These calculated values have been blurred a little, so none is exact

At the approximate HSE06 level, a single Y atom replacing Hf paired with C at a site normally held by O at nearest-neighbour distance in monoclinic HfO2 (P21/c) (remark: C_O–Y_Hf(+5) has rearranged away from the named sites; C_O–Y_Hf(+5) may not be converged) shows a transition level below conduction band (+5/+3) of 3.18 eV.